Estimated by a model fitted to DFT

Within ML-HSE06, B replacing a Hf atom next to N replacing an O atom in Hf0.5Zr0.5O2 in hafnia's polar orthorhombic form, with Hf and Zr in alternate (001) planes (remark: shallow levels aren't counted) is found to have a E(+2/+1) − E_VBM of 2.42 eV. The O_N-Sc_B complex in cubic BN was studied in estimated HSE06 (remark: shallow levels aren't counted), where its transition level above valence band (0/-1) equals 4.87 eV. Within ML-estimated HSE06, Ta on Zr's site next to interstitial Ni in m-ZrO2 is found to have a binding energy in the neutral charge state of 0.34 eV. Within surrogate HSE06, the Si_i defect immediately neighbouring N on the Si sublattice in c-Si is found to have a neutral complex dissociation energy of 3.06 eV. Within surrogate HSE06, bromine in place of one arsenic atom paired with a nitrogen atom occupying an arsenic site in zinc-blende GaAs is found to have a binding energy of the complex formed via Br_As(+2) + N_As(0) → Br_As–N_As(+2) of 0.11 eV. The Ti interstitial with charge +4 in CdTe (zinc-blende) was studied in surrogate HSE06, where its kinetic barrier to long-range diffusion equals 1.37 eV. A vacancy of Si next to interstitial H in α-quartz SiO2 was studied in surrogate HSE06 (remark: shallow levels aren't counted), where its location of ε(+1/0) above the valence band edge equals 2.2 eV. F on N's site next to interstitial N in wurtzite GaN was studied in estimated HSE06, where its binding energy when E_F lies at the conduction band's bottom equals 2.24 eV. Within ML-HSE06, interstitial Si atoms in charge state -2 in fluorite CaF2 is found to have an activation energy for migration of 0.99 eV. Within estimated HSE06, Ba on Al's site next to W on Al's site in wurtzite AlN is found to have a fixed-charge binding energy for Ba_Al(0) + W_Al(+3) → Ba_Al–W_Al(+3) of 0.47 eV. Within ML-r2SCAN, the +3 state of Cr_i in zinc-blende BAs is found to have a migration energy of 2.49 eV. Within surrogate HSE06, a complex of B replacing a Ge atom and interstitial Be in germanium (remark: shallow levels aren't counted) is found to have a transition level above valence band (+1/-1) of 0.56 eV. Ba on Ti's site next to C on O's site in anatase TiO2 was studied in surrogate HSE06, where its energy released by the reaction Ba_Ti(-2) + C_O(+2) → Ba_Ti–C_O(0) equals 1.05 eV. Within surrogate HSE06, the Mn_Si substitutional defect in the first coordination shell of the Mg_Si substitutional defect in β-Si3N4 (remark: shallow levels aren't counted) is found to have a ε(-3/-4) − E_V of 4.32 eV. Within ML-predicted HSE06, Si-site vanadium adjacent to Si-site Ti in 4H-SiC is found to have a binding energy (positive if they attract) (Fermi level at the conduction band's bottom) of 0.06 eV. Within surrogate HSE06, the Li_W substitutional defect immediately neighbouring Re on the W sublattice in bulk 2H-WSe2 is found to have a binding energy (positive if they attract) (Li_W(-2) + Re_W(+1) → Li_W–Re_W(-1)) of 1.14 eV. Within ML-estimated HSE06, the Hf vacancy paired with the Mo_Hf substitutional defect at nearest-neighbour distance in monoclinic HfO2 is found to have a complex binding energy for total charge -5 of -0.71 eV. Within surrogate HSE06, the Sn_Ga-W_Ga pair in β-Ga2O3 is found to have a binding energy, neutral complex from neutral partners of -0.06 eV. S on interstitial sites carrying total charge +1 in ZnSe (zinc-blende) was studied in ML-estimated r2SCAN, where its hopping barrier for long-range diffusion equals 0.63 eV. Within surrogate HSE06, the nearest-neighbour configuration of one Nb atom in place of a host La atom and Si at a site normally held by O in rhombohedral LaAlO3 is found to have an energy gain upon Nb_La(0) + Si_O(-2) → Nb_La–Si_O(-2) of 1.19 eV. Substitutional F on the O site directly beside Nb occupying one Al site in α-Al2O3 was studied in ML-estimated HSE06 (remark: shallow levels aren't counted), where its E(0/-1) − E_VBM equals 6.81 eV. La at a site normally held by Cu and Na on the Cu sublattice side by side in cuprite Cu2O was studied in estimated HSE06, where its binding energy of the neutral pair equals 0.18 eV. Within ML-predicted HSE06, N on the O sublattice and one Ti atom in place of a host Hf atom on neighbouring sites in hafnon (HfSiO4) (remark: shallow levels aren't counted) is found to have a E(0/-1) − E_VBM of 2.44 eV. Vanadium migration by the interstitial mechanism in MoS2 in P63/mmc (bulk 2H, charge +2) was studied in estimated HSE06, where its migration barrier equals 1.36 eV.